According to ML-r2SCAN, V2ZnRu3 [Cmmm] (remark: probably metallic, and in good metals electrons carry most of the heat) has a minimum lattice contribution to the thermal conductivity of 1.32 W m-1 K-1.
At the ML-r2SCAN level, La2PtAu7 [P-4m2, No. 115] shows a transverse wave speed c_T of 1.059 km s⁻¹.
According to ML-r2SCAN+U, Mg2SnVO6 [P63] has a transverse wave speed c_T of 4.20 km s⁻¹.
At the ML-r2SCAN level, MgCuIr2 [Cmcm, No. 63] shows an isochoric specific heat capacity (298 K) of 0.199 J/(g K).
According to ML-r2SCAN with spin–orbit coupling, MgIn4SnTe6S2 [P1, No. 1] has a spin splitting of the conduction band of 23.8 meV.
According to ML-HSE06, Hf3GeO8 [P2, No. 3] has an estimated minimum direct band gap with spin-orbit coupling of 6.11 eV.
According to ML-HSE06, RbOH·H2O [Cmc2_1, No. 36] has an estimated min. direct gap of 6.23 eV.
At the ML-r2SCAN level, Li4ZnSi2HgS8 [C2/m, No. 12] shows a hydrostatic pressure coefficient of the energy gap of 31 meV/GPa.